Neural-network predictions for possibly hypothetical materials (not simulated directly)

With ML-r2SCAN, we obtain for La2InGe2P2Ir3 (Cm) a formation energy of -0.9 eV per atom.

With ML-r2SCAN, we obtain for amorphous B9Fe74W17 (remark: a learned potential made the glass; the modulus is about 15% above a fully relaxed glass's) a Young's modulus of 165 GPa.

With ML-HSE06, we obtain for a substitutional S impurity at the As site in As2BaGe2 (P42mc) (remark: further charges may be stable) a transition level above valence band (0/-1) of 0.7 eV.

Calculations on Al on Zn's site in Zn2Ti3O8 (P4332) with ML-r2SCAN with HSE06 band edges (remark: further charges may be stable) yield a transition level above valence band (+1/0) of 4.1 eV.

Calculations on CsCr2O4 (P2/m) with ML-r2SCAN+U yield a plasma frequency of 1.2 eV.

With ML-r2SCAN, we obtain for Al3C8MgZr6 (Pm) a formation energy of -0.7 eV per atom.

With ML-r2SCAN, we obtain for a neutral missing F atom in AlF3 (aluminium fluoride) (Pm-3m) (F-rich) a formation energy of 7.3 eV.

With ML-DD-r2SCANH with spin-orbit coupling, we obtain for Na4Ba3CaTi4Ta4O24 (R3m) a predicted band gap of 4.1 eV.

With ML-r2SCAN, we obtain for a crystalline PtW/amorphous HfO2 stack (remark: a learned potential made the glass; this method failed a lab check) an effective work function of 4.5 eV.

With ML-r2SCAN+U and HSE06, we obtain for Li2O4TiZn (I-42m) a static dielectric constant of 8.

Calculations on a Ti(10-10) contact to single-layer WSe2 with ML-r2SCAN+rVV10 with HSE06 band edges (remark: this method failed a lab check) yield an electron barrier of 0.8 eV.

Calculations on S2Tm3 (R-3m) with ML-HSE06 (remark: 4f levels left out) yield a predicted band gap of 0.0 eV.

With ML-r2SCAN+rVV10 with HSE06 band edges, we obtain for a MgPd(110) [Pm-3m] contact to B6P(01-12) [R-3m] (remark: this method failed a lab check) an electron barrier of 1.4 eV.

Calculations on a two-layer In2Te5 slab with ML-r2SCAN+rVV10 (remark: this method failed a lab check) yield a work of separation of 0.28 J/m².

Calculations on Ge2SbY3 (21-30) (P63/m) with ML-r2SCAN yield a work function of 3.4 eV.

With ML-HSE06+SOC, we obtain for the In0.125Al0.8125Ga0.0625As0.6875P0.3125/AlGaAs (Al content 56.25%) interface (substrate: Ge(110)) (remark: this method failed a lab check) a hole barrier from the first layer into the second of -0.2 eV.

With an ML model of a learned potential, we obtain for amorphous Si43Al43Ta10Ti4 oxide a density of 3.0 g/cm³.

Calculations on LiCuO2 (P21/c) with ML-r2SCAN+U+rVV10 yield a bulk modulus of 102 GPa.

With ML-r2SCAN, we obtain for the (10-10) surface of Hf2ZrCr3Bi2 (R32) a work function of 3.9 eV.

Calculations on Fe2N5Ni (Pbam) with ML-r2SCAN yield a plasma frequency of 2.2 eV.

Calculations on a VN(100) contact to single-layer PtSe2 with ML-r2SCAN+rVV10 yield a unrelaxed work of separation of 0.8 J/m².

Calculations on LiMnCl3 (Ibam) with ML-r2SCAN+rVV10 (remark: without LO-TO splitting) yield a highest zone-center phonon frequency of 351 cm⁻¹.

With ML-r2SCAN, we obtain for Cd2F9Fr3K (P-3m1) a predicted band gap of 0.0 eV.

With ML-r2SCAN+rVV10, we obtain for a TaSe2 contact to single-layer MoSe2 a unrelaxed work of separation of 0.3 J/m².